Task: estimate the ML-r2SCAN result for As8 Mg4 Ta3 Zn1 [R-3m, rhombohedral].
Answer: shear modulus 53 GPa

Task: estimate the ML-r2SCAN result for crystalline NbTaN2 on an amorphous HfO2 substrate (remark: a learned potential made the glass).
Answer: unrelaxed work of separation 1.46 J/m²

Task: estimate the ML-r2SCAN with HSE06 band edges result for an arsenic substitutional on sulfur (AsS) in K1 P1 S4 Sn1 [P21/c, monoclinic] (optimal growth conditions for forming the defect) (remark: further charges may be stable).
Answer: formation energy with Fermi level in mid gap 0.85 eV

Task: estimate the ML-r2SCAN+rVV10 with HSE06 band edges result for Sn(100) on an Y2O3(110) (bixbyite structure) substrate.
Answer: electron barrier 2.09 eV

Task: estimate the ML-r2SCAN+rVV10 result for Br2 I5 Na1 [P1, triclinic].
Answer: mean electron mass 1.08 electron masses

Task: estimate the ML-r2SCAN, quasi-harmonic to first order result for O16 Pt1 Si7 [C2, monoclinic].
Answer: mean linear thermal expansion at 300 K by r2SCAN 6.9 10⁻⁶/K

Task: estimate the ML-r2SCAN+rVV10 result for B8 Pt3 S14 [P-3, trigonal].
Answer: shear modulus 27.6 GPa

Task: estimate the ML-r2SCAN+rVV10 result for Cl2 H4 Sb6 [P21/c, monoclinic].
Answer: hole mass 0.55 m_e

Task: estimate the ML-r2SCAN result for CaY on amorphous HfO2 with 2 O/nm² between them (remark: a learned potential made the glass).
Answer: unrelaxed work of separation 3.60 J/m²

Q: What does ML-r2SCAN+rVV10 with HSE06 band edges give for the PbS(100)/AgInSe2(101) interface, lattice match 2?
A: The valence offset (film less substrate) is 0.63 eV.

Q: What does ML-HSE06 give for B on As's site in RhSbAs [P21/c] (remark: further charges may be stable)?
A: The transition level above valence band (0/-1) is 0.14 eV.

Task: estimate the ML-r2SCAN result for Nb16V8P5 [I422].
Answer: bulk modulus 203 GPa